Machine-learning estimates for possibly hypothetical materials:

[ML-hybrid DFT (HSE06)] Bi₂O₅Ti (Cmc2₁, no. 36), Bi_Ti (remark: further charges may be stable): transition level above valence band (+1/0) = 1.05 eV
[ML-DD-RSH-CAM] Ba3SiO5 (I4/mcm), Cl on O's site (remark: further charges may be stable): transition level above valence band (+1/0) = 5.95 eV
[ML-hybrid DFT (HSE06)] LaPSrTe (R3m, no. 160), Te_P (remark: further charges may be stable): transition level above valence band (+1/0) = 1.29 eV
[ML-hybrid DFT (HSE06)] Ba₂Sb₂Zn (Ibam, no. 72), Sc_Ba (remark: further charges may be stable): transition level above valence band (+1/0) = 0.75 eV
[ML-hybrid DFT (HSE06)] Cl₆Fr₂KSc (Fm3̄m, no. 225), V_Cl (remark: further charges may be stable): transition level above valence band (+1/0) = 4.40 eV
[ML-r2SCAN with HSE06 band edges] tricalcium aluminate (C2/m, no. 12), Alᵢ (remark: further charges may be stable): transition level above valence band (+1/0) = 4.85 eV
[ML-r2SCAN+rVV10 with HSE06 band edges] BaGe2As2 (P42mc), Se on As's site (remark: further charges may be stable): transition level above valence band (+1/0) = 0.69 eV
[ML-r2SCAN with HSE06 band edges] LiMg2AlO4 (Cmmm), Li vacancy (remark: further charges may be stable): transition level above valence band (+1/0) = 0.57 eV
[ML-r2SCAN with HSE06 band edges] ordered Cs₀.₅Na₂.₅Lu₅O₉ (C2/m, no. 12), Lu_Cs (remark: further charges may be stable): transition level above valence band (+1/0) = 4.51 eV
[ML-DD-RSH-CAM] CaFSbSr (P4/nmm, no. 129), V_F (remark: further charges may be stable): transition level above valence band (+1/0) = 1.27 eV
[ML-r2SCAN with HSE06 band edges] Ba₄O₁₀Sn₃ (I4/mmm, no. 139), Hᵢ (remark: further charges may be stable): transition level above valence band (+1/0) = 3.09 eV
[ML-hybrid DFT (HSE06)] ordered Ga₀.₂₅In₀.₇₅N (Cm, no. 8), V_N (remark: further charges may be stable): transition level above valence band (+1/0) = 1.00 eV
[ML-hybrid DFT (HSE06)] O₆TeY₂ (P2₁2₁2₁, no. 19), Te_Y (remark: further charges may be stable): transition level above valence band (+1/0) = 3.80 eV
[ML-hybrid DFT (HSE06)] Pb2TiS4 (Pbam), S vacancy (remark: further charges may be stable): transition level above valence band (+1/0) = 1.02 eV
[ML-DD-RSH-CAM] strontium stannate (Pnma, no. 62), Pd_Sn (remark: further charges may be stable): transition level above valence band (+1/0) = 1.24 eV
[ML-r2SCAN with HSE06 band edges] Cd3(AsO4)2 (P21/c), interstitial H (remark: further charges may be stable): transition level above valence band (+1/0) = 3.45 eV
[ML-r2SCAN with HSE06 band edges] BaPd₂S₄ (P2₁/m, no. 11), Cl_S (remark: further charges may be stable): transition level above valence band (+1/0) = 0.67 eV
[ML-hybrid DFT (HSE06)] BiCuO₂ (C2/m, no. 12), Cuᵢ (remark: further charges may be stable): transition level above valence band (+1/0) = 1.78 eV
[ML-DFT (r2SCAN)] aluminum nitride (P6₃mc, no. 186), Ti_Al (remark: further charges may be stable): transition level above valence band (+1/0) = 3.75 eV
[ML-hybrid DFT (HSE06)] silver ditungstate (P1̄, no. 2), Sr_Ag (remark: further charges may be stable): transition level above valence band (+1/0) = 2.61 eV
[ML-hybrid DFT (HSE06)] ordered Mg₀.₇₅Zn₀.₂₅S (P4̄3m, no. 215), Al_Mg (remark: further charges may be stable): transition level above valence band (+1/0) = 4.04 eV
[ML-r2SCAN with HSE06 band edges] CsLa(SO4)2 (P21/c), interstitial H (remark: further charges may be stable): transition level above valence band (+1/0) = 4.16 eV
[ML-hybrid DFT (HSE06)] BiS₁₂Y₇ (Pm3̄m, no. 221), Sᵢ (remark: further charges may be stable): transition level above valence band (+1/0) = 0.39 eV
[ML-hybrid DFT (HSE06)] cubic antiperovskite IK₃O, Cl_O (remark: further charges may be stable): transition level above valence band (+1/0) = 2.29 eV